non-crystalline GeO$_{2}$–TiO$_{2}$–Ga$_{2}$O$_{3}$–Ta$_{2}$O$_{5}$ (42.2 mol% GeO$_{2}$, 37.3 mol% TiO$_{2}$, 16.3 mol% Ga$_{2}$O$_{3}$, 4.2 mol% Ta$_{2}$O$_{5}$) by ML-r²SCAN (remark: a learned potential made the glass) => low-frequency dielectric constant 12
non-crystalline HfO$_{2}$–TiO$_{2}$–BaO (75 mol% HfO$_{2}$, 15 mol% TiO$_{2}$, 10 mol% BaO) by ML-r2SCAN+rVV10 (remark: a learned potential made the glass) => Young's modulus of elasticity 125 GPa
non-crystalline Bi$_{2}$O$_{3}$–SiO$_{2}$ (49.3 mol% Bi$_{2}$O$_{3}$, 50.7 mol% SiO$_{2}$) by ML-r²SCAN (remark: a learned potential made the glass) => low-frequency dielectric constant 19
non-crystalline In$_{2}$O$_{3}$–SnO$_{2}$–MgO–Ga$_{2}$O$_{3}$ (28.3 mol% In$_{2}$O$_{3}$, 42.8 mol% SnO$_{2}$, 19.3 mol% MgO, 9.7 mol% Ga$_{2}$O$_{3}$) by ML-r2SCAN+rVV10 (remark: a learned potential made the glass) => Young's modulus of elasticity 118 GPa